Machine-learning estimates, not calculations

Task: estimate the surrogate HSE result for Ta on Hf's site next to interstitial Cu in monoclinic HfO2 (P21/c).
Answer: E_bind ((Ta_Hf–Cu_i)^{2+} formed from Ta_Hf^{1+} + Cu_i^{1+}, positive if bound) -0.05 eV

Q: What does ML-HSE give for Sn on the Al site paired with Mg on the Al site in α-Al2O3 (#167) (remark: shallow levels aren't counted)?
A: The E(1+/0) - E_VBM is 0.27 eV.

Task: estimate the estimated HSE result for N on C's site next to interstitial Cu in 4H-SiC (P63mc).
Answer: E_bind ((N_C–Cu_i)^{0} formed from N_C^{1+} + Cu_i^{1-}, positive if bound) 1.1 eV

Q: What does estimated HSE give for F at an interstitial site paired with a Zn vacancy defect in zinc blende ZnTe (remark: shallow levels aren't counted)?
A: The E(1+/0) - E_VBM is 0.19 eV.